Approximate values from a learned model (not first-principles results)

ML-r²SCAN+U gives triclinic Cu2NbV3(PO4)6 (space group #1) a sound velocity vT (shear mode) of 3.7 km/s.
ML-r2SCAN gives tetragonal Ag2ScInS4 (space group #82) a polaron binding energy for holes of 54 meV.
ML-r2SCAN gives orthorhombic Li(TeO3)Cl (space group #62) a rate of change of the band gap with pressure of 10 meV/GPa.
ML-r2SCAN predicts that monoclinic Sr5Al2Sn5 (space group #12) has a cohesive energy with SOC of 3.2 eV atom⁻¹.